# Output of a DFT surrogate for real and hypothetical materials (not first-principles results)

Crystal	Symmetry	Case	Theory	Remark	Result
monolayer MoSSe (S side down) on ZrSiSe	-	-	ML-r²SCAN+rVV10	-	unrelaxed work of separation W_sep 0.3 J/m2
AuNbGe	Pmma	neutral point defect V_Au, under gold-rich conditions	ML-DFT-r2SCAN	-	formation energy E_f 0.5 eV
crystalline MoScN2/Al2O3 interface	-	-	ML-DFT-r2SCAN	a learned potential made the glass; this method failed a lab check	EWF 3.4 eV
V2Zr6C3N3	Cmm2	-	ML-DFT-r2SCAN	-	intrinsic resistivity at 300 K 41 μΩ cm
Al3KO2	P2_1/m	(100) slab	ML-DFT-r2SCAN	-	surface energy σ 0.3 J/m2
MnCr2O8	C2/m	-	ML-DFT-HSE06	-	high-frequency dielectric constant 4.8
Nb0.9Ti0.1O2.45/4H-SiC interface	-	-	ML-r²SCAN with hybrid band edges	a learned potential made the glass; this method failed a lab check	CBO (insulator relative to the semiconductor) -0.2 eV
LaSc0.75In0.25O3/LaInO3 on SrZr0.75Sn0.25O3(001)	-	-	an ML model of a dielectric-dependent hybrid + spin-orbit coupling	this method failed a lab check	VBO (first layer relative to the second layer) -0.1 eV
YTiNbO6	Pna21	-	ML-DFT-HSE06	-	predicted bandgap energy 4.7 eV
Ca2SiO4	Imma	-	ML-DFT-r2SCAN	-	heat of formation -3.2 eV per atom
film of CuAu (101) on LiGaO2 (100) (β-NaFeO2 type)	-	-	ML-r²SCAN+rVV10	this method failed a lab check	interfacial work of separation 1.5 J/m2
Sr3Sb/SiO2 interface	-	-	ML-DFT-r2SCAN	a learned potential made the glass; this method failed a lab check	EWF 2.8 eV
Ir3InZr2	P6_3/mmc	(11-20) slab	ML-DFT-r2SCAN	-	work function Φ 4.3 eV
Pt2Si contact on GaSb (110)	-	-	ML-DFT-r2SCAN	-	interfacial energy σ 0.5 J/m2
CdYCsTe3	Cmcm	-	ML-r²SCAN and r²SCAN+rVV10	-	total (electronic + ionic) dielectric constant 12
Ga/Al2O3 interface, interfacial oxygen 7 nm⁻²	-	-	ML-DFT-r2SCAN	a learned potential made the glass; this method failed a lab check	EWF 4.8 eV
InNb3	Pm-3n	(100) slab	ML-DFT-r2SCAN	-	work function Φ 4.0 eV
InTa2Y4LaO14	Cmcm	-	ML-DFT-r2SCAN	-	total (electronic + ionic) dielectric constant 31
LaSc0.5Al0.5O3–NaNb0.5Ta0.5O3 heterointerface on CaHfO3(001)	-	-	an ML model of a dielectric-dependent hybrid + spin-orbit coupling	this method failed a lab check	CBO (second layer relative to the first layer) -2.7 eV
MgSe0.5625S0.4375–BAs heterointerface on GaAs0.75Sb0.25(001)	-	-	ML-HSE06 + spin-orbit coupling	this method failed a lab check	CBO (second layer relative to the first layer) -0.3 eV
La2AuSi2	C2/m	-	ML-DFT-r2SCAN	-	bare plasma frequency ω_pl 2.1 eV
In3Be3MgTeAs3Se3	Pmn2_1	-	ML-DFT-r2SCAN	-	heat of formation -0.7 eV per atom
CaP2O6	R3	-	ML-DFT-r2SCAN	-	heat of formation -2.7 eV per atom
Ta2SiSe2	P-3m1	(0001) slab	ML-DFT-r2SCAN	-	work function Φ 5.2 eV